Au2Ga deposited on GaN(0001) by ML-r2SCAN meta-GGA -> interface energy 0.93 J/m²
HgO2Tb in R-3m, no. 166, (11-29) surface by ML-r2SCAN meta-GGA (remark: 4f levels left out) -> ionization energy 5.39 eV